Within ML-r2SCAN meta-GGA, CaIn15Sn4 (space group P4/mmm, no. 123) is found to have an estimated fundamental gap including spin–orbit effects of 0.00 eV.

Na3YTe3BrF (space group P-1, no. 2) was studied in ML-r2SCAN+rVV10, where its estimated fundamental gap including spin–orbit effects equals 0.63 eV.

Within ML-r2SCAN meta-GGA, Ba6Co5Au (space group Cmmm) is found to have an estimated fundamental gap including spin–orbit effects of 0.00 eV.

LiMnFeO4 (space group Imma, no. 74) was studied in ML-HSE06 hybrid DFT, where its estimated fundamental gap including spin–orbit effects equals 2.75 eV.